{"compound": "non-crystalline (La₂O₃)₀.₅₅(Nb₂O₅)₀.₄₅", "method": "ML-r²SCAN+rVV10", "remark": "a learned potential made the glass", "density [g/cm³]": 5.6}
{"compound": "orthorhombic CsS(011) with a cubic cadmium selenide (110) overlayer", "method": "ML-r²SCAN+rVV10 with HSE06 band edges", "valence offset (film less substrate) [eV]": -0.7}
{"compound": "CsCd₂Zn₂As₃(001)", "space_group": "No. 99", "method": "ML-r²SCAN+rVV10", "ionization potential [eV]": 1.5}
{"compound": "Lu₂WO₆", "space_group": "No. 13", "system": "hydrogen at an interstitial site (Hᵢ)", "method": "ML-HSE06", "remark": "further charges may be stable", "transition level above valence band (+1/0) [eV]": 3.8}
{"compound": "Ti5AlSb2", "space_group": "I4/mcm", "system": "(110) surface", "method": "ML-r2SCAN", "surface energy [J/m²]": 1.6}
{"compound": "PbGe₂Si₂O₇", "space_group": "No. 2", "method": "ML-HSE06", "electronic permittivity": 3.4}
{"compound": "tetragonal Ba₂TiSi₂O₈(100) covered by orthorhombic Pd₃Te₂(010)", "method": "ML-r²SCAN+rVV10 with HSE06 band edges", "remark": "this method failed a lab check", "electron barrier [eV]": 1.8}
{"compound": "Y₂Pt₆Sb₃", "space_group": "No. 8", "method": "ML-r2SCAN", "bulk modulus [GPa]": 132}